Rough figures, taken from calculations and perturbed at random.

Checked the approximate r2SCAN meta-GGA conduction-band edge of InAs above that of GaSb for the InAs/GaSb(001) interface and got -0.69 eV.
With exchange and correlation described by approximate r2SCAN meta-GGA, the complex binding energy for F_O (q = +1) + V_O (q = +2) → (F_O–V_O) (q = +3) (positive if bound) for a vacancy–F defect pair (V_O–F_O) in theta-Al2O3 is -0.63 eV.
Based on approximate LDA (VASP, on a learned potential's structure), the E_seg per defect for the B-segregated Σ5(210) boundary in Rh (interstitial position 1) is estimated at -1.20 eV.
The value we adopt for the approximate r²SCAN+rVV10 with HSE06 band edges valence-band edge of BaMg2P2 above that of GdVO4 of trigonal BaMg2P2(0001) deposited on zircon GdVO4(100) (remark: 4f levels left out) is about 3.63 eV.
What does approximate HSE06 hybrid DFT give for the metastable (−/2−) CTL below the CBM of a Zr–Ta defect pair (Zr_Hf–Ta_Hf) in o-HfO2 (Pca21)? about 1.00 eV.
